Rough figures, taken from calculations and perturbed at random.

The predicted binding energy for (F_{O}-N_{O})⁴⁺ formed from F_{O}⁺ + N_{O}³⁺ (isolated defects minus complex) for the (N_{O} + F_{O}) complex in MgO (magnesium oxide) (No. 225) (remark: F_O–N_O(+4) may not be converged), using approximate PBE0, is -0.64 eV.
For the binding energy for (Si_{In}-Hᵢ)⁰ formed from Si_{In}⁺ + Hᵢ⁻ (isolated defects minus complex) of the (Hᵢ + Si_{In}) complex in zinc-blende InP, approximate HSE06 yields 0.92 eV.
The binding energy for (F_{O}-V_{O})³⁺ formed from F_{O}⁺ + V_{O}²⁺ (isolated defects minus complex) for F on O's site next to a vacancy of O in wurtzite BeO (P63mc), according to approximate PBE0, is -1.13 eV.
Checked the approximate PBE0 binding energy for (P_{Ge}-Y_{Ge})⁰ formed from P_{Ge}⁺ + Y_{Ge}⁻ (isolated defects minus complex) for the (Y_{Ge} + P_{Ge}) complex in α-quartz GeO₂ (remark: Y_Ge can rearrange into a lower defect) and got about 1.43 eV.
The short answer is that the approximate PBE0 binding energy for (Ca_{Al}-Hf_{Al})⁰ formed from Ca_{Al}⁻ + Hf_{Al}⁺ (isolated defects minus complex) for Ca on Al's site next to Hf on Al's site in α-Al2O3 (R-3c) is 0.6 eV.
For a system consisting of F on N's site next to Mn on Ga's site in wurtzite GaN (P63mc), the approximate r2SCAN binding energy for (F_{N}-Mn_{Ga})⁺ formed from F_{N}²⁺ + Mn_{Ga}⁻ (isolated defects minus complex) is 1.42 eV.
We report the approximate PBE0 binding energy for (Hf_{Si}-P_{Si})⁻ formed from Hf_{Si}⁰ + P_{Si}⁻ (isolated defects minus complex) for the (P_{Si} + Hf_{Si}) complex in β-N₄Si₃ (No. 176) as 0.6 eV.
Within approximate r2SCAN, the binding energy for (B_{Si}-V_{O})⁺ formed from B_{Si}⁻ + V_{O}²⁺ (isolated defects minus complex) for the (V_{O} + B_{Si}) complex in low quartz (O₂Si) comes to about 4.6 eV.
Applied to the (Oᵢ + B_{Ge}) complex in alpha-Ge, approximate HSE06 gives the binding energy for Fermi level in the middle of the gap (isolated defects minus complex) as about 1.2 eV.
The approximate PBE0 number for the binding energy for (Ge_{Zr}-N_{O})³⁺ formed from Ge_{Zr}⁰ + N_{O}³⁺ (isolated defects minus complex) of the (N_{O} + Ge_{Zr}) complex in monoclinic O₂Zr (No. 14) (remark: the host may rearrange around N_O(+3)) is 2.10 eV.
Next is the (Zn_{Si} + P_{Si}) complex in diamond cubic Si (No. 227), where approximate HSE06 puts the binding energy for Fermi level in the middle of the gap (isolated defects minus complex) at about 1.3 eV.
Next is Mg on Sc's site next to a vacancy of Sc in cubic Sc2O3 (Ia-3) (remark: Mg_Sc–v_Sc(+1) can rearrange into a lower defect; the host may rearrange around Mg_Sc–v_Sc(+1); the host may rearrange around v_Sc(+1)), where approximate PBE0 puts the binding energy for (Mg_{Sc}-V_{Sc})⁺ formed from Mg_{Sc}⁰ + V_{Sc}⁺ (isolated defects minus complex) at about 0.71 eV.
